Estimates, from a fitted model

ML-estimated Debye temperature [kelvin]
Cr$_4$LaAs$_{12}$ (Im-3, no. 204): 350
Zn$_2$Li$_7$I$_{11}$: 150
TiGe: 470
ZnSbS: 250
Ba$_4$Mn$_3$O$_{10}$B: 340
Ag$_3$Y$_3$Sb$_4$: 260
Cmcm InGa4H: 210
Cr$_{0.8}$Ru$_{0.2}$: 500
Pt$_3$Sc$_5$: 240
NiPd3: 310
Rh$_2$Ba$_3$H$_{12}$ (P-3m1, no. 164): 260
SrAl$_{0.94}$Ga$_{0.06}$Ge: 260
TlH$_2$N$_4$O$_4$: 190
Cmcm YRe2SiB: 360
Cu$_3$LuB$_2$: 400
Ir$_2$Fe$_2$O$_7$: 460